orthorhombic CsNaHfTe₃ [Cmcm] / ML-DFT-r2SCAN / electron effective mass for density of states calculations: 1.2 m₀
BaIn10Ga10 [Pna21] / ML-DFT-r2SCAN / elastic modulus c13: 36 GPa
Th2NiIr3 [Cmmm] / ML-DFT-r2SCAN / imaginary part of the dielectric constant due to interband transitions at 3 eV: 19
monoclinic LiCuTiOF₅ [Cc] / ML-r2SCAN+U / net magnetization: 0.03 T